* Ba12Sc5As4P3 (space group I4/m): ML-r²SCAN incompressibility 24.9 GPa
* InHf2Se4 (space group Cmcm): ML-r²SCAN incompressibility 51.3 GPa